All values below are estimates from a machine-learned model of what the named method would give, not calculations or measurements. Some random noise has been added.

Density functional theory with ML-estimated HSE06 hybrid DFT puts the binding energy (neutral defects, positive = bound) for Ti at an interstitial site paired with S substituting for O (Ti_i–S_O) in ZnO at -0.5 eV.
Here the association energy (positive means attraction) for neutral pair from neutral constituents for bismuth at the gallium position adjacent to bromine at the arsenic position in CuAu-type In0.5Ga0.5As (an ordered alloy) is given by ML-estimated HSE06 hybrid DFT as 1.2 eV.
The ML-estimated r2SCAN meta-GGA data give the work of separation (relaxed separated slabs minus the joined interface, per unit area, with the impurity on its preferred side) for the Pb(001)/RhSi(110) boundary decorated with 8.1 H atoms per square nanometre (remark: not checked against measurements) as 0.2 J/m^2.
Estimated segregation energy (dopant energy at the best interface site minus that inside the semiconductor) for the Ag interstitial at the plane of contact between Sn and Si(110) (remark: an idealized interface) (ML-estimated r2SCAN meta-GGA): -2.4 eV.
